Every entry in this file is a machine-learned estimate of what the listed functional would return, not a calculated or measured result. Some random noise has been added.

As for the Sb(0001)/calcium hexaboride-type YB6(111) junction incorporating an amount of Ti equivalent to 1.43 ML (remark: not checked against measurements), the relaxed separation energy per unit area with ML-DFT-r2SCAN comes out at 1.77 J/m².
According to ML-DFT-r2SCAN, the relaxed work of separation for an overlayer of Re(0001) on monoclinic tungsten trioxide-type WO3(010) with 7.2e14 atoms/cm² of S at the buried interface (remark: not checked against measurements) equals 0.06 J/m².
Density functional theory with ML-DFT-r2SCAN puts the bulk-to-interface transfer energy (dopant energy at the best interface site minus that in the semiconductor) for a single vanadium interstitial at the junction of Cr3Si and SiGe(110) (remark: an idealized interface) at -3.6 eV.
Checked the ML-DFT-r2SCAN segregation energy (minimum dopant energy over interface sites minus its energy within the semiconductor) for a single Al interstitial at the plane of contact between Cu and Si(111) (remark: an idealized interface) and got -1.2 eV.
Estimated film-substrate work of separation (including relaxation, with the impurity remaining on the surface where it is more stable) for Ag(111) on HfO2(111) (baddeleyite type) with Cl at 0.71 monolayer coverage trapped beneath the film (remark: this method failed a lab check: a work of adhesion's change between two substrates) (ML-r²SCAN+rVV10): 0.5 J/m².
The entry for Se at a site normally held by Si placed at the ScGa2-on-Si(001) interface (remark: an idealized interface) records the ML-DFT-r2SCAN dopant segregation energy as about -2.6 eV.
Our ML-DFT-r2SCAN estimate of the minimum segregation energy (interface minus semiconductor interior, at the most favourable site) for an interstitial H atom at the buried interface of TaGe2 (CrSi2 type)-covered Si(001) (remark: an idealized interface) is -1.1 eV.
We consider a vacancy with one P and three Zn on neighbouring lattice sites in Ge (remark: all defects neutral), for which the ML-DFT-HSE06 total binding energy is 4.2 eV.
